Crystal	Space group	Theory	Remark	Estimated band-gap energy [eV]
LiAg$_2$F$_6$	P321, No. 150	ML-HSE06 hybrid DFT	-	1.0
Er$_5$C$_2$Br$_9$	P2$_1$/c, No. 14	ML-HSE06 hybrid DFT	4f levels left out	2.2
K2CoTi2O6	C2/m	ML-HSE06 hybrid DFT	-	3.7
Na$_2$ClF	R$\bar{3}$, No. 148	ML-HSE06 hybrid DFT	-	6.8